glassy GaSiAsS (atomic ratio Ga:Si:As:S = 13:15:29:43) / ML-r²SCAN+D3 (remark: a learned potential made the glass) / formation energy: -0.4 eV/atom
P-6m2 NbN(10-10) on R-3m Ba3As2O8(0001) / ML-r²SCAN+rVV10 (remark: this method failed a lab check) / work of separation: 0.4 J/m²
Cu$_4$Ag$_2$Au$_5$ (C2/m) / ML-r²SCAN / plasma frequency: 7.2 eV
CaLaGa$_4$Sn$_2$ (Pmma) / ML-r²SCAN / estimated band gap: 0.0 eV
HfTiMnNiSi2 (P21/m) / ML-optB88-vdW / energy of formation: -0.8 eV/atom
Au(111) on SrF2(110) (fluorite structure) / ML-r²SCAN+rVV10 with HSE06 band edges / electron barrier: 5.2 eV
1L-PtSe$_2$ in contact with NbSe$_2$ / ML-r²SCAN+rVV10 / unrelaxed work of separation: 0.3 J/m²
RbMnSnO6 (C2/c) / ML-r²SCAN / hole mass: 7 m_e